ML-r2SCAN+rVV10 with HSE06 band edges predicts that CoAl(110) on Ga2O3(010) (β-gallia structure) has an n-SBH of 0.75 eV.
ML-r2SCAN predicts that Zn$_{2}$Sc$_{2}$O$_{5}$ [#160] (T/K = 300) has an isotopically pure lattice thermal conductivity of 10.9 W/(m K).
ML-HSE06 + SOC gives In0.8125Al0.125Ga0.0625As/In0.25Al0.75As0.75Sb0.25 on InP(110) (remark: this method failed a lab check) a CBM of In$_{0.25}$Al$_{0.75}$As$_{0.75}$Sb$_{0.25}$ relative to In$_{0.8125}$Al$_{0.125}$Ga$_{0.0625}$As of 0.83 eV.
ML-r2SCAN predicts that the (101) facet of HfNb$_{2}$Co [#129] has a specific surface energy of 2.40 J m⁻².
ML-r2SCAN predicts that the (221) surface of TaTi2CoB3PbW2 [P4/mbm] has a work function φ of 4.25 eV.
ML-r2SCAN predicts that LaTbPt6 [P4/mmm] has an electron-phonon resistivity at 300 K of 15.7 micro-ohm cm.
ML-r2SCAN+rVV10 gives the Nb (100)/SnS$_{2}$ monolayer contact an energy per unit area to separate the interface into unrelaxed slabs of 8.64 J m⁻².
ML-r2SCAN gives WBe$_{12}$ [#139] a shear modulus μ of 163 GPa.
ML-HSE06 + SOC gives Al0.1875Ga0.8125N/Mg0.125Zn0.875O on Al0.1875Ga0.8125N(0001) (remark: this method failed a lab check) a VBM of Al$_{0.1875}$Ga$_{0.8125}$N relative to Mg$_{0.125}$Zn$_{0.875}$O of -0.15 eV.
ML-r2SCAN predicts that RbLu(NH$_{2}$)$_{4}$ [#15] has a predicted VBM–CBM gap of 3.16 eV.
ML-HSE06 predicts that Cd5P2I4 [C222] has a predicted VBM–CBM gap of 2.14 eV.
ML-r2SCAN predicts that LaAg$_{2}$Sn$_{2}$ [#139] has an E$_{form}$ of -0.47 eV atom⁻¹.
ML-RPBE predicts that the (01-12) facet of Sc$_{4}$TiN$_{5}$ [#166] has an adsorption energy of CO calculated with the RPBE functional of -0.70 eV.
ML-r2SCAN gives Pt$_{3}$RhGaMg$_{2}$Ge$_{2}$ [#38] an electron-phonon resistivity at 300 K of 25.0 micro-ohm cm.
an ML model of a dielectric-dependent hybrid + SOC predicts that PbHf0.75Ti0.25O3/Ba0.5Pb0.5Hf0.5Ti0.5O3 on PbSn0.5Ti0.5O3(001) (remark: this method failed a lab check) has a VBM of PbHf$_{0.75}$Ti$_{0.25}$O$_{3}$ relative to Ba$_{0.5}$Pb$_{0.5}$Hf$_{0.5}$Ti$_{0.5}$O$_{3}$ of 0.33 eV.
ML-r2SCAN gives K2Cr2SiS6 [C2/m] a hole effective mass of 2.54 mₑ.
ML-r2SCAN predicts that MnAg$_{2}$GaF$_{8}$ [#2] has an E$_{form}$ of -2.29 eV atom⁻¹.
ML-r2SCAN with HSE06 band edges predicts that antisite antimony on the aluminum sublattice in Sb$_{2}$Al$_{2}$As$_{2}$O$_{9}$ [#55] (under the most favorable growth conditions for the defect) (remark: further charges may be stable) has a defect formation energy E^f for a mid-gap Fermi level of 1.76 eV.
ML-DD-RSH-CAM predicts that a missing phosphorus atom in BeSnAsP [#24] (remark: further charges may be stable) has a charge-state transition level (+/0) referenced to the VBM of 0.56 eV.
ML-r2SCAN+rVV10 predicts that the ZnHg$_{4}$H$_{2}$O$_{4}$(H$_{2}$O)$_{2}$ homobilayer (remark: this method failed a lab check) has a work of separation W$_{sep}$ of 0.501 J m⁻².
ML-r2SCAN+rVV10 predicts that melt-quenched amorphous GaGeTe (atomic ratio Ga:Ge:Te = 33:10:57) (remark: a learned potential made the glass) has a gravimetric density of 5.35 g/cm3.
ML-r2SCAN+rVV10 predicts that Sr$_{3}$BiBr$_{3}$ [#214] has a predicted VBM–CBM gap of 1.71 eV.
ML-r2SCAN gives Ra$_{2}$Hg$_{3}$O$_{5}$ [#65] (remark: without LO-TO splitting) a top zone-centre optical mode of 619 1/cm.
ML-r2SCAN+rVV10 gives the (31-42) facet of YPt$_{3}$Al$_{9}$ [#155] a work function φ of 4.18 eV.
an ML model of the study of adsorption in HSE06+D4 (starting from r2SCAN+rVV10's structures) predicts that the (010) facet of K$_{3}$SiO$_{3}$ [#15] has a ΔE$_{ads}$(CO) at the HSE06-D4 level of -0.66 eV.
ML-r2SCAN+rVV10 predicts that the GaGeTe homobilayer (remark: this method failed a lab check) has a work of separation W$_{sep}$ of 0.251 J m⁻².
ML-r2SCAN+rVV10 predicts that C$_{14}$H$_{18}$Ag$_{2}$I$_{4}$As$_{2}$ [#2] has a CBM effective mass of 2.75 mₑ.
ML-r2SCAN+rVV10 with HSE06 band edges gives cubic YPd$_{3}$ (111)/chalcopyrite CuAlTe$_{2}$ (110) (remark: this method failed a lab check) an n-SBH of 1.33 eV.
ML-r2SCAN gives SrCaSc2O5 [C2/m] a bulk modulus of 131 GPa.
ML-r2SCAN+rVV10 with HSE06 band edges gives the Ir (001)/C (001) (diamond structure) interface an n-SBH of 4.47 eV.
ML-r2SCAN gives Ti8Pd3Ag [P4/mmm] a plasma energy ħω_p of 3.68 eV.
ML-r2SCAN+rVV10 gives cubic ZrMo$_{2}$ (110) grown on eulytine-type Bi$_{4}$Ge$_{3}$O$_{12}$ (100) (remark: this method failed a lab check) a W$_{sep}$ of 3.79 J m⁻².